Machine-learning estimates for materials that may not exist (not first-principles results).

ML-r2SCAN meta-GGA gives Mg3Pd4Zn4 (space group I4/mmm, #139) an interband ε2 at 2 eV of 6.9.

ML-r2SCAN meta-GGA predicts that YCo2Al2 (space group P4/nmm, #129) has an interband ε2 at 2 eV of 19.3.